Rough figures, taken from calculations and perturbed at random

o-HfO₂ in Pca2₁, (V_Hf–V_O) defect complex | approximate HSE (remark: v_Hf–v_O(-4) may not be converged; v_Hf–v_O(-6) may not be converged) | ε(6-/4-) − Ev 5.26 eV